Estimated by a model fitted to DFT

formula; method; W_sep [J/m2]
P42/nmc HfO2(001)/Pm-3m CsPbCl3(100); ML-r2SCAN+rVV10; 0.45